Estimated by a model fitted to DFT

Task: estimate the surrogate r2SCAN+rVV10 result for LiPd (10-10) (P-6m2) on CdS (11-20) (P63mc) (remark: this method failed a lab check: work of separation).
Answer: work of separation 1.6 J m-2